Machine-learning estimates for materials that may not exist.

ML-r²SCAN+rVV10 run on Hg4 N2 Te1 (space group Fd-3m) finished: transverse sound speed = 1.20 km/s
ML-r²SCAN+U run on Ca1 Ir1 Ni1 O6 (space group P312) finished: transverse sound speed = 3.00 km/s